Estimates, from a fitted model

compound | ML-estimated atomic volume [Å³]
CuH2Se1.3S0.7O8 | 11.6
MnH6C4S6O3 | 15.2
Ti5Al13H18ClO38 (F-43m) | 9.2
Ba3Ga2Si3O12 (No. 230) | 13.0
HfNiTl | 18.0
Sb2OCl8 | 28
Na2HfSO6 | 12.5
Ba2HoNdO6 | 17.0
SrCdS2O6 (No. 62) | 14.6
Na2MnH2O5 | 11.7
K6Ge2O7 | 18.1
Cs2VTe5O | 36
BaCdGeSe4 | 30
B4H6S | 10.7
KCaGaO3 | 15.4
CsKZnMg4N4 | 15.6
Sr(NH3)2Br2 | 14.2
NdGeAg | 22
Eu2ZnTe2S2O14 | 13.8
SrPd2Br4I2 | 32
Bi2ZnS4 | 24
Be2CaFLa2NaO6 | 12.4
BCl6 | 27
Pr2PbRh2 | 23
NaTiNO5 | 12.0
AlCoC2N3F5 | 13.1
VSOF9 | 14.1
Ba5Ho8Cd4O21 | 15.1
InAs0.84Sb0.16 | 29
Sr2Co2Br7Cl | 29
Ga3Ni4 (No. 15) | 12.4
GdH5Se2O8 | 11.5